Machine-learning estimates for possibly hypothetical materials:

Pd9Ag17Si in R3m; ML-r²SCAN; B0: 128 GPa
F5FeNa2 in C2/c; ML-r2SCAN+U; B0: 47 GPa
CaCuLaZn in Amm2; ML-r²SCAN; B0: 41 GPa
O7Ra2Ta2 in C2; ML-r²SCAN; B0: 99 GPa